Output of a DFT surrogate for materials that may not exist (not simulated directly)

compound; symmetry; case; method; result
tetragonal ordered CdTe0.5S0.5; #122; (001) slab, from the bulk band edges; ML-HSE06; valence band maximum below the vacuum level 5.76 eV
triclinic YMgAlGeN4; #2; -; ML-r2SCAN; static k value 13.9
Co3Al2Si2; F-43m; (331) surface; ML-r2SCAN; r²SCAN ΔE_ads(N) -0.49 eV
orthorhombic BaCu(SeO3)2; #31; -; ML-r²SCAN and HSE06; electronic part of the relative permittivity (εel) 3.31